SmZrPdAg (P-1)
functional: ML-r²SCAN
phonon-limited resistivity at 300 K: 68 μΩ cm

monoclinic Nb4CrCuBC3 (No. 9)
functional: ML-r²SCAN
formation energy: -0.46 eV/atom

tetragonal Ba3InSe4Br (No. 140), Ni_In
functional: ML-r²SCAN+rVV10 with HSE06 band edges
remark: further charges may be stable
transition level above valence band (0/-1): 1.07 eV

amorphous Si55Sc45 oxide
functional: ML-HSE
remark: a learned potential made the glass
estimated gap with tail states: 5.58 eV

Ag(111) on CeO2(111) (fluorite structure)
functional: ML-r²SCAN+rVV10 with HSE06 band edges
electron barrier: 0.84 eV

tetragonal SrAgSCl (No. 129)
functional: ML-r²SCAN
static dielectric constant: 15.5

tetragonal RbGa2TiSbO8 (No. 84)
functional: ML-r²SCAN
electronic permittivity: 3.68

Hf3Zr2Be3Cu2 (P-4m2)
functional: ML-r²SCAN
formation energy: -0.12 eV/atom